Approximate values from a learned model for materials that may not exist:

When ZnSe/Zn0.4375Mg0.5625S0.6875Te0.3125 on GaAs(001) is calculated with ML-HSE06 + spin-orbit coupling (remark: this method failed a lab check), the E<sub>v</sub>(first layer) - E<sub>v</sub>(second layer) is -0.20 eV.

We ran ML-HSE06 + spin-orbit coupling on an In<sub>0.125</sub>Ga<sub>0.875</sub>As<sub>0.1875</sub>Sb<sub>0.8125</sub>/In<sub>0.4375</sub>Al<sub>0.5</sub>Ga<sub>0.0625</sub>As heterostructure, (001) orientation, at the in-plane lattice constant of InAs (remark: this method failed a lab check) and found that its E<sub>v</sub>(first layer) - E<sub>v</sub>(second layer) is 0.64 eV.

When Zn0.4375Mg0.5625S0.5625Te0.4375/Al0.4375Ga0.5625Sb on GaAs0.4375Sb0.5625(001) is calculated with ML-HSE06 + spin-orbit coupling (remark: this method failed a lab check), the E<sub>v</sub>(first layer) - E<sub>v</sub>(second layer) is -1.57 eV.

We ran ML-HSE06 + spin-orbit coupling on a Zn<sub>0.75</sub>Mg<sub>0.25</sub>S<sub>0.625</sub>Se<sub>0.375</sub>/In<sub>0.125</sub>Al<sub>0.4375</sub>Ga<sub>0.4375</sub>P heterostructure, (001) orientation, at the in-plane lattice constant of GaAs (remark: this method failed a lab check) and found that its E<sub>v</sub>(first layer) - E<sub>v</sub>(second layer) is -0.84 eV.